Estimated by a model fitted to DFT

## beta-Ga2O3, complex of one Se atom in place of a host O atom and Be on the Ga sublattice at nearest-neighbour separation
ML-predicted HSE06 results
binding energy for Be_Ga(-1) + Se_O(+2) → Be_Ga–Se_O(+1): 1.7 eV

## alpha-quartz SiO2 (P3221), Al_Si-Zn_Si pair
ML-predicted HSE06 results
neutral complex dissociation energy: 1.19 eV

## diamond, extra C atom between lattice sites as a nearest neighbour of Se substituting for C
ML-HSE06 results
Fermi-level-dependent binding energy at mid-gap: 4.34 eV

## 4H-SiC (P63mc), Ni interstitial beside B on the Si site
ML-predicted HSE06 results
energy lowering upon pairing, B_Si(0) + Ni_i(+1) → B_Si–Ni_i(+1): 1.94 eV

## monoclinic ZrO2, Be on Zr's site next to Sc on Zr's site
ML-estimated HSE06 results
reaction energy gain for Be_Zr(+1) + Sc_Zr(0) → Be_Zr–Sc_Zr(+1): 1.01 eV

## fluorite CeO2, Na_Ce-P_O complex
ML-HSE06 results
complex binding energy for total charge 0: 2.69 eV

## crystalline InGaZnO4, with Ga and Zn ordered in rows, Si-on-Ga substitution in the first coordination shell of Re occupying one In site
ML-HSE06 results
binding energy associated with Re_In(+4) + Si_Ga(+1) → Re_In–Si_Ga(+5): -1.07 eV

## cubic GaAs, W_Ga-Zr_Ga pair
surrogate HSE06 results
charge-conserving binding energy for W_Ga(0) + Zr_Ga(+1) → W_Ga–Zr_Ga(+1): 0.17 eV

## cubic BN, Al_B substitutional defect with P on the B sublattice as its nearest neighbour
estimated HSE06 results
binding energy with pair and constituents neutral: 0.38 eV

## alpha-GaN, single C atom replacing N next to Lu occupying one Ga site
ML-predicted HSE06 results
complex binding energy for total charge +3: 0.72 eV

## litharge-type SnO, Li_i interstitial beside Si on the Sn site
estimated HSE06 results
binding energy (positive if they attract) (Si_Sn(0) + Li_i(+1) → Si_Sn–Li_i(+1)): 0.21 eV

## bulk 2H-MoS2, complex of a Ga_Mo substitution and substitutional O on the S sublattice
estimated HSE06 results
binding energy (positive if they attract) (Ga_Mo(0) + O_S(0) → Ga_Mo–O_S(0)): 0.31 eV

## zinc-blende SiGe, N on the Si site paired with P at a Ge site, an ordered alloy
ML-predicted HSE06 results
binding energy (positive if they attract) (between neutral defects): 1.53 eV

## silicon, interstitial Fe next to interstitial O
ML-predicted HSE06 results
binding energy at E_F = the conduction band's bottom: 0.43 eV

## zircon-type ZrSiO4, Sc on Zr's site next to interstitial Cu
ML-HSE06 results
defect-pair binding energy for Sc_Zr(-1) + Cu_i(-1) → Sc_Zr–Cu_i(-2): -0.05 eV

## rock-salt MgO, missing Mg atom paired with interstitial Mn
estimated HSE06 results
stabilization energy of the pair in v_Mg(-1) + Mn_i(+3) → v_Mg–Mn_i(+2): 4.3 eV

## monoclinic HfO2, fluorine atom occupying an oxygen site paired with an extra, interstitial chromium atom
ML-predicted HSE06 results
binding energy (positive if they attract) (F_O(+1) + Cr_i(+2) → F_O–Cr_i(+3)): -0.41 eV

## bixbyite In2O3 (Ia-3), Fe-on-In substitution in the first coordination shell of one W atom in place of a host In atom
estimated HSE06 results
complex binding energy for total charge +2: 1.38 eV

## HfZrO4 (Pc), complex of Ta at a Hf site and a Ta_Hf substitution, an ordered alloy
ML-estimated HSE06 results
binding energy (positive if they attract) (Ta_Hf(-1) + Ta_Hf(-1) → Ta_Hf–Ta_Hf(-2)): 0.3 eV

## hafnon, HfSiO4, one S atom in place of a host O atom as a nearest neighbour of Na occupying one Si site
surrogate HSE06 results
binding energy with the Fermi level at mid-gap: 0.75 eV

## rutile GeO2, complex of substitutional Al on the Ge sublattice and Si on the O site
ML-estimated HSE06 results
binding energy when E_F lies at the conduction band's bottom: -0.78 eV

## α-Al2O3 (R-3c), C substituting for O next to Sn replacing an Al atom
ML-HSE06 results
defect-pair binding energy for C_O(-2) + Sn_Al(+1) → C_O–Sn_Al(-1): 2.7 eV

## bulk 2H-WSe2, B on W's site next to Ga on W's site
ML-predicted HSE06 results
binding energy (positive if they attract) (B_W(0) + Ga_W(-1) → B_W–Ga_W(-1)): 0.54 eV

## zinc-blende InP, Ga occupying one P site with one Mg atom in place of a host In atom as its nearest neighbour
ML-HSE06 results
pair binding energy at total charge -2: -0.27 eV